Estimates for ideal, clean interfaces

ML-estimated r2SCAN+rVV10 predicts that Ag(111) bonded to WO₂(100) (remark: this method has passed no lab check, and failed one on pairs that react) has an ideal work of separation of 1.1 J/m^2.
ML-estimated r2SCAN+rVV10 gives Ir(100) on ZrC(100) an ideal work of separation of 3.8 J/m^2.
ML-estimated r2SCAN+rVV10 predicts that C2221 Y3TaO7(110) on R-3m Bi2Te2S(0001) has an ideal work of separation of 0.4 J/m^2.
ML-estimated r2SCAN+rVV10 predicts that NaI(110) on Cs₂HgO₂(001) has an ideal work of separation of 0.3 J/m^2.